{"compound": "monoclinic C₆H₁₀CdCl₄N₂", "space_group": "P2₁/c", "method": "ML-r2SCAN+rVV10", "predicted band-gap energy [eV]": 4.29}
{"compound": "In0.625Al0.25Ga0.125As/InP on InP(110)", "method": "ML-HSE06 with spin–orbit coupling", "remark": "this method failed a lab check", "hole barrier from In₀.₆₂₅Al₀.₂₅Ga₀.₁₂₅As into InP [eV]": 0.37}